ML-r²SCAN predicts that a neutral missing Ti atom in tetragonal SrTiO3 (STO) (P4mm) (Ti-rich) has a formation energy of 14.38 eV. ML-r2SCAN+rVV10 with HSE06 band edges gives trigonal Ta2C(01-11) on top of rhombohedral GeTe(11-20) (remark: this method failed a lab check) an electron barrier of 0.51 eV.